Estimates, from a fitted model

Columns: ML-estimated hardness [GPa]; ML-estimated thermal conductivity [W/m·K]; ML-estimated Debye temperature [K]; ML-estimated formation enthalpy [eV/atom]
niobium antimonide (Nb7Sb) 6.0 11.3 320 -0.16
SrCaTb4Cd2Ge5 4.0 3.15 280 -0.78
Ge8P11 (space group Pnma, No. 62) 5.2 7.9 340 -0.09
erbium molybdenum phosphide (ErMoP4) 8 6.3 490 -0.81
Bi1.37Sb0.55Ni0.2Co0.8 3.0 6.7 200 -0.03
Cs3SbTe3 0.69 0.489 100 -0.95
cerium dysprosium carbide (Ce0.8Dy0.2C0.99) 7.5 3.45 290 -0.48
GaCu2W intermetallic 4.1 33.1 310 0.00
ErHg3 intermetallic 1.5 24.7 140 -0.43
As0.9P0.1 2.2 3.73 250 0.00
NaYS3 2.1 1.61 270 -1.65
FeCuRu 3.0 29.9 380 0.11
SiBeP2 13 65 660 -0.50
europium lutetium oxide (EuLuO3) 9 4.27 380 -3.71
PdGa4 3.8 30.0 300 -0.33
cesium silicide (CsSi10) 7.4 15.5 470 -0.06
Gd6SiO11 9 2.20 400 -3.74
cobalt boride (Co5B4) 14 13.6 650 -0.30
scandium aluminum zinc boride (Sc2Al5ZnB2) 6.6 29.8 540 -0.45
NaFe15 4.5 27.2 420 0.06
Zr17Ga31 intermetallic 4.5 20.6 380 -0.63
VTiTaNbHfN5 17 12.3 580 -1.47
InBPdRh2 5.3 32.5 320 -0.47
Sr9Si3N2 2.6 0.92 250 -0.57